Machine-learning estimates, not calculations

- wurtzite AlN, La_Al substitutional defect and substitutional Be on the Al site side by side: surrogate HSE06 fixed-charge binding energy for Be_Al(0) + La_Al(+1) → Be_Al–La_Al(+1) 0.89 eV
- zinc-blende SiGe [F-43m], Sn-on-Ge substitution and a single Be atom replacing Ge on neighbouring sites, an ordered alloy: ML-estimated HSE06 binding energy (positive if they attract) (between neutral defects) 0.04 eV
- α-Al2O3 [R-3c], H at an interstitial site in the first coordination shell of Ag occupying one Al site: ML-estimated HSE06 binding energy evaluated at the valence band's top 0.07 eV
- zinc-blende GaSb, Ta_Ga substitution beside substitutional Ca on the Ga sublattice: ML-estimated HSE06 reaction energy gain for Ca_Ga(-1) + Ta_Ga(0) + h⁺ → Ca_Ga–Ta_Ga(0) 0.06 eV
- C [Fd-3m], Cl_i-O_i complex: estimated HSE06 binding energy (positive if they attract) (between neutral defects) 2.21 eV
- cubic GaAs, Nb on Ga's site next to interstitial Li: surrogate HSE06 pair binding energy at total charge +2 -0.22 eV
- sinoite (Si2N2O), substitutional S on the N sublattice next to Se at an O site: ML-HSE06 binding energy of the neutral pair 0.33 eV
- 4H-SiC, one Co atom in an interstitial position and the C_Si substitutional defect side by side: estimated HSE06 binding energy of the pair in charge state +2 1.4 eV
- monoclinic HfO2, substitutional I on the O site paired with a single Hf atom replacing O at nearest-neighbour distance: surrogate HSE06 association energy for Hf_O(+2) + I_O(+1) → Hf_O–I_O(+3) 0.96 eV
- zinc-blende ZnSe [F-43m], extra Cu atom between lattice sites in the first coordination shell of S on the Se sublattice: surrogate HSE06 equilibrium binding energy at the conduction band's bottom 0.24 eV
- rutile TiO2 [P42/mnm], Sr on Ti's site next to interstitial Cl: ML-predicted HSE06 binding energy (positive if they attract) (Fermi level at the host's own trapped hole's level) 0.63 eV
- h-BN, first-neighbour pair formed by one Ba atom in place of a host B atom and Sn substituting for B: estimated HSE06 pair binding energy (Ba_B(-1) + Sn_B(0) → Ba_B–Sn_B(-1)) 0.79 eV
- 2H-WSe2 [P63/mmc], 1NN complex of the Hf-on-W substitution with a single F interstitial: surrogate HSE06 charge-conserving binding energy for Hf_W(-2) + F_i(-1) → Hf_W–F_i(-3) -0.52 eV
- HfZrO4 [Pc], single H interstitial next to the Ga-on-Hf substitution, an ordered alloy: ML-predicted HSE06 binding energy for E_F pinned at the host's own trapped hole's level 0.11 eV
- tetragonal GeO2, first-neighbour pair formed by a single Br atom replacing O and a single H interstitial: ML-estimated HSE06 binding energy (positive if they attract) (Br_O(+1) + H_i(+1) → Br_O–H_i(+2)) -0.26 eV
- β-Ga2O3, Cd at a Ga site next to an O interstitial: ML-predicted HSE06 pair binding energy at total charge +1 0.54 eV